Every entry in this file is a machine-learned estimate of what the listed functional would return, not a calculated or measured result. Some random noise has been added.

We report the ML-HSE06 association energy (energy released on pairing, with all species neutral) for SiGe (F-43m) in which a single Si vacancy has captured the Zr interstitial as about 2.71 eV.
For one Mg atom in place of a host Si atom sitting between the Mo3Si (A15) film and the Si(111) surface (remark: an idealized interface), we find the ML-r2SCAN dopant segregation energy (best interface site relative to the semiconductor interior, negative if the interface is preferred) to be about -2.9 eV.
With the ML-HSE06 functional, the cluster binding energy (isolated neutral vacancy and dopants minus the neutral cluster) for the vacancy-dopant cluster NMg2V in Si (Fd-3m) works out to about 5.7 eV.
The ML-r2SCAN number for the relaxed work of separation of O-ended delafossite-type PtCoO2(0001) coated with Ir(111), with 8.3 atoms of Cl per square nanometre at the boundary (remark: not checked against measurements) is about 0.05 J/m2.
As for the Ru(0001)/BaO-ended BaZrO3(001) (cubic perovskite structure) junction incorporating O impurities at 5.7e14 cm⁻² (remark: not checked against measurements), the relaxed work of separation with ML-r2SCAN comes out at 0.5 J/m².
If you need the pair dissociation energy (energy needed to split the neutral pair into isolated neutral defects) for a single Pd atom replacing Si in the first coordination shell of Ta at an interstitial site in SiGe, ordered as zinc blende (the real alloy is random), ML-HSE06 gives about 2.1 eV.
The ML-r2SCAN+rVV10 data give the work of separation after relaxation for Au(111) on Ti-ended PbTiO3(100) (tetragonal perovskite structure) with F at a dose of 6.1e14 cm^-2 between them (remark: this method failed a lab check: a work of adhesion's change between two substrates) as 1.2 J/m2.
Here the pair binding energy (neutral charge states, negative if unbound) for the Pt_i defect with the Na interstitial as its nearest neighbour in wurtzite GaN is given by ML-HSE06 as 1.91 eV.
The ML-HSE06 total neutral-cluster binding energy for a cluster of two Te and one Sn substituted next to a vacancy in Ge is about 4.99 eV.
As for the Ta5Si3 (relaxed from COD 1528331)/Ge(001) interface with interstitial Al (remark: an idealized interface), the bulk-to-interface transfer energy (dopant energy at the best interface site minus that in the semiconductor) with ML-r2SCAN comes out at about -3.20 eV.
With the ML-HSE06 functional, the pair binding energy for the nearest-neighbour configuration of La substituting for N and Au at a site normally held by Si in orthorhombic Si2N2O (remark: all defects neutral) works out to 3.7 eV.
For the Os(0001)/C54-type TiSi2(010) interface after the addition of F at a coverage of 1/3 ML (remark: this method has passed no lab check, and failed one on pairs that react), ML-r2SCAN+rVV10 gives the relaxed adhesion energy (work per area to split the interface, minimized over which surface keeps the impurity) as 2.3 J/m².
The ML-r2SCAN+rVV10 number for the interfacial work of separation of the interface between Os(0001) and NiGe(111) (MnP structure) containing Ti at 0.80 monolayer coverage (remark: this method has passed no lab check, and failed one on pairs that react) is 4.3 J/m2.
Question: For the interface between V(110) and X1 oxyorthosilicate-type La2SiO5(-101) containing 4.1e14 atoms/cm² of C (remark: this method failed a lab check: a work of adhesion's change between two substrates), what is the relaxed separation energy per unit area in ML-r2SCAN+rVV10? Answer: about 1.9 J/m2.
The short answer is that the ML-HSE06 total cluster binding energy for the Mg3AlV cluster in Si (remark: all defects neutral) is about 5.8 eV.
